Estimates from a network trained on simulations for possibly hypothetical materials (not calculations).

a NiTe₂(0001) contact on NaTmS₂(101̄4), coincidence cell 2 was studied in ML-r2SCAN+rVV10 with HSE06 band edges (remark: this method failed a lab check; 4f levels left out), where its Schottky barrier height for electrons equals 1.93 eV.
the Na₃P(0001)/c-BN(110) heterointerface was studied in ML-r2SCAN+rVV10 with HSE06 band edges, where its valence band discontinuity ΔEv (positive if higher in Na₃P) equals 3.81 eV.